Estimated by a model fitted to DFT

Crystal	Symmetry	System	Functional	Result
sinoite (Si2N2O)	-	Sn on Si's site next to interstitial H	ML-estimated HSE06	pair binding energy at total charge +1 0.33 eV
monoclinic HfO2	-	substitutional Zr on the Hf sublattice paired with an extra, interstitial Co atom	ML-predicted HSE06	binding energy (attraction positive) for Zr_Hf(0) + Co_i(+1) → Zr_Hf–Co_i(+1) 0.03 eV
silicon-I	-	pair made of the vanadium interstitial and substitutional Ge	ML-estimated HSE06	E_bind (> 0 is attractive) for Ge_Si (q = 0) + vanadiumᵢ (q = +2) → (Ge_Si–vanadiumᵢ) (q = +2) 0.01 eV
3C-SiC	-	1NN complex of S at a site normally held by Si with the O_C substitutional defect	ML-HSE06	binding energy with the Fermi level at the conduction band's bottom 2.5 eV
monoclinic Ga2O3	-	interstitial C next to interstitial C	estimated HSE06	binding energy for E_F pinned at the host's own trapped hole's level -3.18 eV
crystalline InGaZnO4, with Ga and Zn ordered in rows	-	first-neighbour pair formed by Mg substituting for Ga and one O atom in place of a host Ga atom	ML-estimated HSE06	binding energy of the pair in charge state -1 0.47 eV
corundum (Al2O3)	-	Co interstitial paired with a single H interstitial at nearest-neighbour distance	estimated HSE06	fixed-charge binding energy for Co_i(+3) + H_i(+1) → Co_i–H_i(+4) -0.89 eV
alpha-quartz GeO2	-	Be_Ge-F_O pair	surrogate HSE06	binding energy (positive if they attract) (Fermi level at the conduction band's bottom) 0.53 eV
cubic Y2O3	-	C at a site normally held by Y immediately neighbouring the C_i defect	ML-predicted HSE06	binding energy at E_F = the conduction band's bottom 0.72 eV
baddeleyite (ZrO2)	-	nearest-neighbor pair of W substituting for Zr and Te replacing an O atom	ML-HSE06	binding energy of the +8 complex -1.7 eV
wurtzite GaN	-	first-neighbour pair formed by S at a site normally held by N and one K atom in an interstitial position	ML-estimated HSE06	reaction energy gain for S_N(+1) + K_i(+1) → S_N–K_i(+2) -0.45 eV
zinc-blende SiGe	-	nearest-neighbor pair of Y substituting for Ge and B at a Ge site, an ordered alloy	ML-HSE06	binding energy for E_F pinned at the valence band's top 0.65 eV
wurtzite AlN	P63mc	nearest-neighbour pair of the C_N substitutional defect and As on the N sublattice	estimated HSE06	fixed-charge binding energy (q = +1) 1.39 eV
hexagonal La2O3	-	Be on La's site next to Si on O's site	ML-predicted HSE06	charge-conserving binding energy for Be_La(-1) + Si_O(+2) → Be_La–Si_O(+1) 2.64 eV
ceria (CeO2)	-	single Be atom replacing Ce directly beside substitutional B on the Ce site	ML-HSE06	E_B (neutral) 1.13 eV
cubic diamond (C)	-	Ti on C's site next to interstitial C	ML-HSE06	binding energy (positive if they attract) (between neutral defects) 2.56 eV
cubic BAs	F-43m	Ga at a site normally held by As as a nearest neighbour of substitutional Ba on the B site	surrogate HSE06	binding energy (positive if they attract) (Ba_B(+1) + Ga_As(-1) → Ba_B–Ga_As(0)) 1.36 eV
wurtzite ZnO	-	Zr_Zn-F_i complex	ML-predicted HSE06	complex binding energy with E_F at the conduction band's bottom 1.27 eV
alpha-quartz SiO2	-	extra K atom between lattice sites as a nearest neighbour of a single Fe interstitial	ML-estimated HSE06	energy gain upon Fe_i(+2) + K_i(+1) → Fe_i–K_i(+3) -1.48 eV
zinc-blende GaAs	F-43m	arsenic on the gallium site paired with substitutional tin on the gallium sublattice	ML-estimated HSE06	neutral complex dissociation energy 0.11 eV
cubic InP	F-43m	first-neighbour pair formed by O on the P sublattice and a single I atom replacing P	surrogate HSE06	binding energy in the neutral charge state 0.46 eV
HfSiO4	I41/amd	complex of a single C atom replacing Hf and the Sc-on-Si substitution at nearest-neighbour separation	estimated HSE06	fixed-charge binding energy (q = +3) 1.44 eV
diamond-cubic Ge	Fd-3m	complex of Sn at a Ge site and Te at a Ge site	ML-HSE06	equilibrium binding energy at the valence band's top 0.06 eV
rutile SnO2	-	barium replacing a tin atom paired with antimony at a tin site	estimated HSE06	energy gain upon Ba_Sn(+1) + Sb_Sn(+1) → Ba_Sn–Sb_Sn(+2) 0.08 eV